Properties predicted by machine learning

[ML-r²SCAN+rVV10 with HSE06 band edges] P42/mnm NiF2(101) covered by C2/m ZnV2O6(201): Ev(ZnV2O6) - Ev(NiF2) = -0.09 eV
[ML-r²SCAN+rVV10 with HSE06 band edges] P63mc AlN(10-10) on Pna21 CdP2(100), fit 2: Ev(AlN) - Ev(CdP2) = -1.81 eV
[ML-r²SCAN+rVV10 with HSE06 band edges] C2/m Ga2O3(100) covered by P-62m CaP(10-10): Ev(CaP) - Ev(Ga2O3) = 3.92 eV
[ML-r²SCAN+rVV10 with HSE06 band edges] P-31m CaSb2O6(10-11) covered by F-43m GaP(110): Ev(GaP) - Ev(CaSb2O6) = 3.30 eV
[ML-r²SCAN+rVV10 with HSE06 band edges] Pmc21 AlGaN2(010) [wurtzite (10-10)] covered by Cmcm CsCuO(100): Ev(CsCuO) - Ev(AlGaN2) = 1.32 eV
[ML-r²SCAN+rVV10 with HSE06 band edges] F-43m CdS(110) covered by Fm-3m NiO(100): Ev(NiO) - Ev(CdS) = 0.38 eV
[ML-r²SCAN+rVV10 with HSE06 band edges] R-3 ZnTiO3(0001) covered by R-3m Th3N4(01-15): Ev(Th3N4) - Ev(ZnTiO3) = 3.14 eV
[ML-r²SCAN+rVV10 with HSE06 band edges] Imma SiB3(110) covered by Fd-3m Si(100): Ev(Si) - Ev(SiB3) = 0.71 eV
[ML-r²SCAN+rVV10 with HSE06 band edges] Pnma Sb2Se3(100) covered by Fm-3m LiI(110): Ev(LiI) - Ev(Sb2Se3) = -0.50 eV
[ML-r²SCAN+rVV10 with HSE06 band edges] P41212 TeO2(101) covered by P-4m2 HgCdTe2(100) [zincblende (110)]: Ev(HgCdTe2) - Ev(TeO2) = 2.20 eV
[ML-r²SCAN+rVV10 with HSE06 band edges] R-3m MgCN2(01-12) on P63/mmc MoS2(0001): Ev(MgCN2) - Ev(MoS2) = -0.37 eV
[ML-r²SCAN+rVV10 with HSE06 band edges] P4/nmm BaHBr(001) on Pbam PbZrO3(001): Ev(BaHBr) - Ev(PbZrO3) = -0.07 eV
[ML-r²SCAN+rVV10 with HSE06 band edges] P4/nmm Ba2OTe(001) on P63/mmc WSe2(0001): Ev(Ba2OTe) - Ev(WSe2) = 0.36 eV
[ML-r²SCAN+rVV10 with HSE06 band edges] Pnma SnSe(100) on Fm-3m MgS(100): Ev(SnSe) - Ev(MgS) = 1.25 eV
[ML-r²SCAN+rVV10 with HSE06 band edges] Fm-3m ThO2(110) on F-43m LiAlSi(110): Ev(ThO2) - Ev(LiAlSi) = -4.47 eV
[ML-r²SCAN+rVV10 with HSE06 band edges] P-1 HfZrO4(001) [baddeleyite (001)] on P-3m1 Nd2O2Se(01-11) (remark: 4f levels left out): Ev(HfZrO4) - Ev(Nd2O2Se) = -2.14 eV